Task: estimate the ML-r²SCAN result for SrRb2SiTe4 in R-3m.
Answer: electron effective mass m* 0.54 m_0

Task: estimate the ML-r²SCAN with HSE06 band edges result for TaPd₂ on top of InGaAs₂(001) (remark: this method failed a lab check).
Answer: electron injection barrier -0.01 eV

Q: What does ML-r²SCAN give for Ba₂CaB₂Se₆ in C2/m?
A: The electron effective mass m* is 0.72 m_0.

Task: estimate the ML-r²SCAN result for the (311) face of Be₂XeF₆ in Cmce.
Answer: ionization potential 8.36 eV

Task: estimate the ML-r²SCAN result for a neutral gallium vacancy in Ba₆GaN₅ in P6₃/mcm (Ga-rich).
Answer: E_form 3.28 eV

Task: estimate the ML-r²SCAN+rVV10 result for amorphous KHfOxNy (K:Hf = 62:38, O:N = 87:13) (remark: a learned potential made the glass).
Answer: Young's modulus E 46.9 GPa

Task: estimate the ML-HSE06 result for the (101̄) face of Sb₂La₄O₁₁ in C2/c (from the bulk band edges).
Answer: ionization potential 6.66 eV

Task: estimate the ML-r²SCAN result for Ti₂CrSi in Amm2.
Answer: bulk resistivity at room temperature 73 μΩ cm

Q: What does ML-HSE06 give for a substitutional carbon impurity at the arsenic site in SrGa₂As₂ in P2/m (remark: further charges may be stable)?
A: The acceptor ionization energy (0/-1) is 0.01 eV.

Q: What does ML-r²SCAN give for Hf₅CrRu₄ in P4/mmm?
A: The ωp is 3.56 eV.

Q: What does ML-r²SCAN give for Ta₅Ru₆In in P2/m?
A: The shear modulus is 88 GPa.

Q: What does ML-r²SCAN and HSE06 give for SmHfC₂F₁₁ in P1?
A: The electronic contribution to the dielectric constant is 2.03.